Estimates from a network trained on simulations for known or invented materials:

ML-r2SCAN+rVV10 and r2SCAN run on GeS₂ (Fdd2) finished: absolute hydrostatic piezoelectric constant d_h = 1.38 pC/N
ML-r2SCAN run on Zr5Sc4Zn3Pt3Rh3 (Cm) finished: absorptive part of the interband relative permittivity at 1 eV = 38.2